Surrogate-model predictions

monoclinic Ga2O3, Mo_Ga-N_O complex; ML-predicted HSE06; binding energy for all-neutral constituents 1.5 eV
α-Al2O3, nearest-neighbor pair of a C interstitial and a missing O atom; ML-HSE06 (remark: shallow levels aren't counted); +2/+1 level, VBM-referenced 3.13 eV
germanium, +2 state of Co in interstitial configuration; ML-predicted r2SCAN; long-range migration barrier 0.41 eV
zinc-blende ZnTe, interstitially diffusing Be carrying total charge +2; ML-predicted r2SCAN; hopping barrier for long-range diffusion 0.59 eV
rutile GeO2, nearest-neighbour pair of a single Fe interstitial and S on the O sublattice; ML-estimated HSE06 (remark: shallow levels aren't counted); ε(+1/0) − E_V 3.46 eV
AlN [P63mc], vacancy-mediated phosphorus diffusion, wurtzite, on Al's site, paired with a vacancy of Al, charge -3; ML-r2SCAN; migration barrier 3.07 eV
β-Si3N4, Ge_Si-Sr_Si pair; ML-HSE06 (remark: shallow levels aren't counted); ε(0/-1) measured down from the conduction band edge 4.12 eV
monoclinic ZrO2, 1NN complex of an interstitial Zr atom with Sn occupying one Zr site; ML-predicted HSE06 (remark: shallow levels aren't counted); thermodynamic charge transition level (+4/+2) from the valence band 2.89 eV
monoclinic HfO2, complex of Si at a site normally held by Hf and Ni occupying one Hf site at nearest-neighbour separation; estimated HSE06 (remark: shallow levels aren't counted); transition level for -3/-4 relative to the VBM 5.37 eV
HfSiO4 [I41/amd], nearest-neighbour pair of Cu substituting for Si and Re on the Hf sublattice; ML-HSE06 (remark: shallow levels aren't counted); 0/-1 level, VBM-referenced 3.09 eV
rock-salt MgO, Br on O's site next to F on O's site; surrogate HSE06 (remark: shallow levels aren't counted); +2/0 ionization level above the VBM 5.79 eV
diamond cubic Si [Fd-3m], Pd replacing a Si atom paired with a Zn atom occupying a Si site; ML-predicted HSE06; charge-conserving binding energy for Pd_Si(0) + Zn_Si(-1) → Pd_Si–Zn_Si(-1) 1.36 eV
TaC, Re(C) diffusing via V(C), rock-salt; surrogate r2SCAN; migration barrier 4.31 eV
bixbyite In2O3, nearest-neighbor pair of interstitial Cu and Ga at an In site; surrogate HSE06 (remark: shallow levels aren't counted); +3/+2 charge-state transition energy above the VBM 0.39 eV
SiC [P63mc], Ba migration by the vacancy mechanism, 4H, on Si's site, paired with a vacancy of Si, charge +2; estimated r2SCAN; kinetic barrier to long-range diffusion 5.23 eV
YOF [R-3m], interstitially diffusing As, q = +1, rhombohedral; estimated HSE06; rate-limiting migration barrier 1.46 eV